Estimates for ideal, clean interfaces

P63/mmc Ti(0001) on P-3m1 La2O3(0001) | estimated r2SCAN+rVV10 (remark: this method failed a lab check: work of separation) | work of separation 2.17 J/m²
Fm-3m Yb(111) on R-3m Sb2Te2Se(0001) | estimated r2SCAN+rVV10 (remark: this method failed a lab check: work of separation) | work of separation 1.72 J/m²
Fd-3m HfW2(111) on Fm-3m Cu(100) | estimated r2SCAN+rVV10 | work of separation 4.22 J/m²
Os(0001) on TaN-ended TaN(11−21) (ε-TaN structure) | estimated r2SCAN+rVV10 (remark: this method has passed no lab check, and failed one on pairs that react) | work of separation 3.65 J/m²
Mo₂GaC (0001) (P6₃/mmc) on top of MnIr (110) (P4/mmm) | estimated r2SCAN+rVV10 | work of separation 5.31 J/m²
Mo₃Ge (100) (Pm3̄n) on top of NaH (100) (Fm3̄m) | estimated r2SCAN+rVV10 (remark: this method failed a lab check: work of separation) | work of separation 1.33 J/m²
FeNi (001) (P4/mmm) on top of LaH₂ (111) (Fm3̄m) | estimated r2SCAN+rVV10 | work of separation 1.89 J/m²
Ti₅Te₄ (100) (I4/m) on top of Cu₂ZnGeS₄ (110) (I4̄2m) | estimated r2SCAN+rVV10 (remark: this method failed a lab check: work of separation) | work of separation 0.59 J/m²
ThRh₃ (100) (Pm3̄m) on top of Ni₃S₂ (101̄1) (R32) | estimated r2SCAN+rVV10 | work of separation 3.3 J/m²
KH (100) (Fm3̄m) on top of Sr₃P₄ (100) (Fdd2) | estimated r2SCAN+rVV10 | work of separation 0.43 J/m²
Pm-3m LaSn3(110) on Pbam Ca2SnO4(101) | estimated r2SCAN+rVV10 (remark: this method failed a lab check: work of separation) | work of separation 1.31 J/m²
CaMgC₂O₆ (101̄4) (R3̄) on top of MgPdF₆ (011̄2) (R3̄) | estimated r2SCAN+rVV10 | work of separation 0.61 J/m²
Nb₂AlC (101̄0) (P6₃/mmc) on top of BaSe (100) (Fm3̄m) | estimated r2SCAN+rVV10 (remark: this method failed a lab check: work of separation) | work of separation 0.96 J/m²
Nb₂B₃ (010) (Cmcm) on top of WN (101̄0) (P6̄m2) | estimated r2SCAN+rVV10 | work of separation 3.57 J/m²
Mg₃NF₃ (100) (Pm3̄m) on top of MnTe (101̄0) (P6₃/mmc) | estimated r2SCAN+rVV10 | work of separation 0.37 J/m²
Zn (0001)/polar orthorhombic hafnia-structured HfO₂ (100) interface | estimated r2SCAN+rVV10 (remark: this method failed a lab check: a work of adhesion's change between two substrates) | work of separation 0.56 J/m²
NbAs (103) (I4₁md) on top of SrWO₄ (112) (I4₁/a) | estimated r2SCAN+rVV10 (remark: this method failed a lab check: work of separation) | work of separation 0.98 J/m²
YRh₂ (100) (Fd3̄m) on top of KMgF₃ (100) (Pm3̄m) | estimated r2SCAN+rVV10 (remark: this method failed a lab check: work of separation) | work of separation 0.91 J/m²
P63mc CdBr2(0001) on Pbam Ca2SnO4(101) | estimated r2SCAN+rVV10 | work of separation 0.32 J/m²
SrNiF₆ (112̄0) (R3̄m) on top of MoS₂ (0001) (R3m) | estimated r2SCAN+rVV10 | work of separation 0.35 J/m²
ScSe (100) (Fm3̄m) on top of YScO₃ (001) (Pnma) | estimated r2SCAN+rVV10 (remark: this method failed a lab check: work of separation) | work of separation 1.13 J/m²
Nb (110) (Im3̄m) on top of LaH₂ (111) (Fm3̄m) | estimated r2SCAN+rVV10 | work of separation 2.05 J/m²
P-6m2 WN(0001) on Pm-3m Ni3Si(100) | estimated r2SCAN+rVV10 | work of separation 6.38 J/m²
DyNiSb (100) (F4̄3m) on top of ZnF₂ (101) (P4₂/mnm) | estimated r2SCAN+rVV10 | work of separation 1.72 J/m²
Pd₂B (101) (Pnnm) on top of Zr (0001) (P6₃/mmc) | estimated r2SCAN+rVV10 | work of separation 4.09 J/m²
Nb₃Au (110) (Pm3̄n) on top of Cs (110) (Im3̄m) | estimated r2SCAN+rVV10 | work of separation 0.99 J/m²
MgGeN₂ (100) (Pna2₁) on top of HfZrO₄ (101) (P1̄) [baddeleyite (-101)] | estimated r2SCAN+rVV10 | work of separation 2.24 J/m²
Cr₅B₃ (112) (I4/mcm) on top of Co (101̄0) (P6₃/mmc) | estimated r2SCAN+rVV10 | work of separation 4.67 J/m²
Si₃N₄ (101̄0) (P31c) on top of Sb₂S₃ (100) (Pnma) | estimated r2SCAN+rVV10 | work of separation 1.34 J/m²
SrGa₄ (112) (I4/mmm) on top of PtO₂ (110) (Pnnm) | estimated r2SCAN+rVV10 (remark: this method failed a lab check: work of separation) | work of separation 3.3 J/m²
ZrNi₃ (0001) (P6₃/mmc) on top of La₂O₃ (0001) (P3̄m1) | estimated r2SCAN+rVV10 (remark: this method failed a lab check: work of separation) | work of separation 1.69 J/m²
RhSi (110) (P2₁3) on top of V₃Sb (110) (Pm3̄n) | estimated r2SCAN+rVV10 | work of separation 5.31 J/m²